{"compound": "tin in molybdenum at 800 K", "method": "ML-DFT-r2SCAN", "segregation free energy at grain boundaries (ΔF_seg) [eV]": -0.89}
{"compound": "Ba3Fe2MoSe9 (barium iron molybdenum selenide)", "space_group": "R3", "method": "ML-r2SCAN+U", "predicted E_gap [eV]": 0.34}
{"compound": "K2SiSeS2", "space_group": "C2/m", "method": "ML-DFT-HSE06", "predicted E_gap [eV]": 3.60}
{"compound": "CsKGa2S2O2", "space_group": "P-1", "method": "ML-DFT-r2SCAN", "isotope-pure κph at T = 300 K, averaged over directions (BTE, r2SCAN) [W m-1 K-1]": 0.95}
{"compound": "monoclinic LuTaO4 (010)/cubic InAs (110) junction, fit 2", "method": "ML-r2SCAN+rVV10", "remark": "this method failed a lab check", "work of separation W_sep [J/m^2]": 0.39}
{"compound": "HfZr2N4 (hafnium zirconium nitride)", "space_group": "I-42d", "system": "S_N center", "method": "an ML model of the study of a defect (r2SCAN, against HSE06's band edges)", "remark": "further charges may be stable", "ΔHf of the defect at EF = E_VBM + Eg/2 in its most favorable growth limit [eV]": 2.31}
{"compound": "CaMoF6 (calcium molybdenum fluoride)", "space_group": "R-3", "system": "(01-12) surface plane, from the bulk band edges", "method": "ML-r2SCAN+U", "ionization potential (IP) [eV]": 7.16}
{"compound": "IrTaNbO7 (iridium tantalum niobium oxide)", "space_group": "Pna2_1", "system": "iridium–tantalum anti-site defect pair, charge: 0", "method": "ML-DFT-r2SCAN", "energy required to interchange two atoms on nearby lattice sites [eV]": -0.07}
{"compound": "intermetallic KCu4Au4", "space_group": "Cmmm", "system": "(010) surface plane", "method": "ML-r2SCAN+rVV10", "E_surf [J/m^2]": 0.61}
{"compound": "Y8Si8OsO30", "space_group": "C2", "method": "ML-DFT-r2SCAN", "remark": "without LO-TO splitting", "highest-frequency Γ mode without LO–TO splitting [cm^-1]": 1065}
{"compound": "CdZn11W12O48 (cadmium zinc tungsten oxide)", "space_group": "C2", "system": "absolute temperature 300 K", "method": "ML-DFT-r2SCAN", "κL (isotopically pure) [W m-1 K-1]": 2.91}
{"compound": "Pd (111)/ZnGa2O4 (001) (spinel structure) interface", "method": "ML-r2SCAN+rVV10 with HSE06 band edges", "φBn [eV]": 1.69}
{"compound": "monolayer PdS2 on Re(0001)", "method": "ML-r2SCAN+rVV10 with HSE06 band edges", "remark": "this method failed a lab check", "φBn [eV]": 0.92}
{"compound": "zinc fluoride (ZnF2)", "space_group": "Pa-3", "system": "(110) surface plane, from the bulk band edges", "method": "ML-DFT-r2SCAN", "ionization potential (IP) [eV]": 8.65}
{"compound": "Bi3AlS6 (bismuth aluminum sulfide)", "space_group": "Cm", "system": "(100) surface plane", "method": "ML-r2SCAN+rVV10", "E_surf [J/m^2]": 0.36}
{"compound": "intermetallic HfScIn4", "space_group": "P6/mmm", "method": "ML-DFT-r2SCAN", "predicted E_gap [eV]": 0.00}
{"compound": "C12H9NO4", "space_group": "P-1", "method": "ML-DFT-HSE06", "predicted E_gap [eV]": 3.03}
{"compound": "HfIn electrode on amorphous HfSiO4", "method": "ML-DFT-r2SCAN", "remark": "a learned potential made the glass; this method failed a lab check", "Φm,eff [eV]": 4.13}
{"compound": "amorphous Hf0.6Nd0.4O1.8 on GaN", "method": "ML-r2SCAN with hybrid band edges", "remark": "a learned potential made the glass; this method failed a lab check; 4f levels left out", "conduction-edge offset (insulator relative to the semiconductor) [eV]": 1.76}
{"compound": "Tl2ZnI4 (thallium zinc iodide)", "space_group": "P2_1", "method": "ML-DFT-HSE06", "optical dielectric constant": 4.78}
{"compound": "amorphous silicon aluminum tellurium lanthanum oxynitride (Si0.72Al0.15Te0.09La0.04O0.762N0.762)", "method": "ML-r2SCAN+rVV10", "remark": "a learned potential made the glass", "elastic modulus [GPa]": 148}
{"compound": "MgZnGeO4", "space_group": "Imma", "method": "ML-DD-RSH-CAM with spin-orbit coupling", "predicted E_gap [eV]": 5.99}
{"compound": "Mg3Sc9Co16Mo2Ru6", "space_group": "P4/mmm", "method": "ML-DFT-r2SCAN", "modulus of elasticity in shear [GPa]": 75}
{"compound": "amorphous Si52Hf23Zr21Y4 oxynitride with 46% N", "method": "ML-r2SCAN+rVV10", "remark": "a learned potential made the glass", "formation energy per atom [eV/atom]": -2.36}
{"compound": "amorphous Ga14As8Se65Te13", "method": "ML-r2SCAN+rVV10", "remark": "a learned potential made the glass", "dens. [g cm⁻³]": 4.68}
{"compound": "Li2In2Bi5PS7O3", "space_group": "C2/c", "method": "ML-r2SCAN and r2SCAN+rVV10", "optical dielectric constant": 10.0}
{"compound": "LiZnSb", "space_group": "P63mc", "method": "ML-DFT-HSE06", "predicted E_gap [eV]": 0.90}
{"compound": "SrCaZr2O6 (strontium calcium zirconium oxide)", "space_group": "Cmmm", "method": "ML-DFT-r2SCAN", "conduction-band effective mass [m0]": 0.70}
{"compound": "largely disordered Lu electrode on amorphous ZrO2, with 2 O/nm² at the interface", "method": "ML-DFT-r2SCAN", "remark": "a learned potential made the glass; this method failed a lab check", "Φm,eff [eV]": 3.48}
{"compound": "manganese molybdate (MnMoO4)", "space_group": "Pnma", "method": "ML-DFT-r2SCAN", "optical dielectric constant": 3.98}
{"compound": "intermetallic YScPtGa", "space_group": "Amm2", "method": "ML-DFT-r2SCAN", "modulus of elasticity in shear [GPa]": 34.6}
{"compound": "intermetallic Mg5InGa2", "space_group": "Imm2", "system": "neutral v_Mg center, Mg-rich chemical potentials", "method": "ML-DFT-r2SCAN", "energy of formation [eV]": 0.34}